Estimated by a model fitted to DFT

We ran estimated r2SCAN+rVV10 on orthorhombic Ag₃PS₄(100) on tetragonal Ag₂BaGeS₄(001) and found that its ideal work of separation is 0.66 J/m².

When cubic BeS(111)A on hexagonal BN(0001) is calculated with estimated r2SCAN+rVV10, the ideal work of separation is 0.41 J/m².

When SiC(110) (F-43m) on cubic BaS(100) is calculated with estimated r2SCAN+rVV10, the ideal work of separation is 1.29 J/m².

When tetragonal BaNb₇O₉(001) on cubic BaMoO₃(111) is calculated with estimated r2SCAN+rVV10, the ideal work of separation is 1.76 J/m².

We ran estimated r2SCAN+rVV10 on hexagonal Ti₂AlC(0001) on cubic V₃Si(111) and found that its ideal work of separation is 3.91 J/m².

When tetragonal W₂B(101) on rhombohedral LaCuO₃(01-12) is calculated with estimated r2SCAN+rVV10, the ideal work of separation is 5.63 J/m².

When trigonal HfS₂(0001) on orthorhombic Sr₂PdO₃(001) is calculated with estimated r2SCAN+rVV10, the ideal work of separation is 0.58 J/m².

When hexagonal Ta₃AlC₂(0001) on tetragonal SnO(001) is calculated with estimated r2SCAN+rVV10 (remark: this method failed a lab check: work of separation), the ideal work of separation is 1.73 J/m².

We ran estimated r2SCAN+rVV10 on trigonal MgBe₂N₂(0001) on hexagonal MoTe₂(0001) and found that its ideal work of separation is 0.35 J/m².

When rhombohedral Pt₃Te₄(0001) on tetragonal Nb₅Se₄(100) is calculated with estimated r2SCAN+rVV10, the ideal work of separation is 0.29 J/m².

When loellingite FeAs₂(101) on half-Heusler LiAlSi(100) is calculated with estimated r2SCAN+rVV10, the ideal work of separation is 2.31 J/m².

We ran estimated r2SCAN+rVV10 on R-3m Sb(0001) on P-3m1 Ba3MgNb2O9(0001) (remark: this method failed a lab check: work of separation) and found that its ideal work of separation is 0.42 J/m².

When FeB-type ZrGe(001) on hexagonal Hf₅Ge₃(0001) is calculated with estimated r2SCAN+rVV10, the ideal work of separation is 3.15 J/m².

We ran estimated r2SCAN+rVV10 on cubic Nb₃Ge(100) on MAX-phase Ti₂GaN(0001) and found that its ideal work of separation is 4.43 J/m².

We ran estimated r2SCAN+rVV10 on P63/mmc Cd(0001) on R-3m GaGeTe(0001) (remark: this method failed a lab check: work of separation) and found that its ideal work of separation is 0.35 J/m².

We ran estimated r2SCAN+rVV10 on hexagonal Zn(0001) on hexagonal Co(0001) and found that its ideal work of separation is 2.86 J/m².

When Al(111)/rock salt-type VN(110) is calculated with estimated r2SCAN+rVV10 (remark: this method has passed no lab check, and failed one on pairs that react), the ideal work of separation is 2.69 J/m².

When L10 MnPt(001) on hexagonal Cr₂AlC(0001) is calculated with estimated r2SCAN+rVV10, the ideal work of separation is 4.82 J/m².

When orthorhombic CrB(111) on cubic C(111) is calculated with estimated r2SCAN+rVV10 (remark: this method failed a lab check: work of separation), the ideal work of separation is 4.82 J/m².

When rhombohedral LaAlO₃(11-20) on cubic BP(110) is calculated with estimated r2SCAN+rVV10, the ideal work of separation is 2.05 J/m².

We ran estimated r2SCAN+rVV10 on orthorhombic Nb₅B₆(010) on monoclinic Lu₂SiO₅(10-1) (remark: this method failed a lab check: work of separation) and found that its ideal work of separation is 1.93 J/m².

When 1T-PdTe₂(0001) on tetragonal MnIr(110) is calculated with estimated r2SCAN+rVV10, the ideal work of separation is 2.39 J/m².

We ran estimated r2SCAN+rVV10 on Li(110)/zircon-type ScPO₄(100) (remark: this method failed a lab check: a work of adhesion's change between two substrates) and found that its ideal work of separation is 1.09 J/m².

When monoclinic Cu₂SiS₃(010) on orthorhombic Sr₂SnS₄(100) is calculated with estimated r2SCAN+rVV10, the ideal work of separation is 0.83 J/m².

When Ce(001)/Pb-terminated tetragonal perovskite-type PbTiO₃(100) is calculated with estimated r2SCAN+rVV10 (remark: this method failed a lab check: a work of adhesion's change between two substrates), the ideal work of separation is 1.51 J/m².

When P6/mmm YSi2(10-10) on I41/amd TiO2(112) is calculated with estimated r2SCAN+rVV10 (remark: this method failed a lab check: work of separation), the ideal work of separation is 0.76 J/m².

When monoclinic Nb₂Se₃(10-1) on tetragonal Zr₃GeO₈(001) is calculated with estimated r2SCAN+rVV10 (remark: this method failed a lab check: work of separation), the ideal work of separation is 0.42 J/m².

When Pm-3m RuAl(111) on P63/mmc SrCuAs(11-20) is calculated with estimated r2SCAN+rVV10 (remark: this method failed a lab check: work of separation), the ideal work of separation is 2.88 J/m².

When hexagonal Ru(0001) on cubic FeRh(110) is calculated with estimated r2SCAN+rVV10, the ideal work of separation is 4.63 J/m².

We ran estimated r2SCAN+rVV10 on rhombohedral PrAlO₃(01-12) on orthorhombic antiperovskite Ba₃GeO(010) and found that its ideal work of separation is 1.88 J/m².

We ran estimated r2SCAN+rVV10 on rock-salt TbAs(100) on hexagonal NbN(10-10) and found that its ideal work of separation is 1.35 J/m².

When tetragonal NbP(101) on hexagonal MoSe₂(0001) is calculated with estimated r2SCAN+rVV10 (remark: this method failed a lab check: work of separation), the ideal work of separation is 0.48 J/m².